GaLaRh₂Si (space group I4/m, no. 87) by ML-DFT (r2SCAN) → longitudinal sound velocity 4.9 km s⁻¹
Ac₂FeMgO₆ (space group C2/m, no. 12) by ML-DFT (r2SCAN) → vibrational free energy at 600 K -75 meV per atom